Within ML-r²SCAN+rVV10, tetragonal niobium phosphide (101) with a tetragonal V8N(210) overlayer, lattice match 4 (remark: this method failed a lab check) is found to have a work of separation of 4.79 J/m2.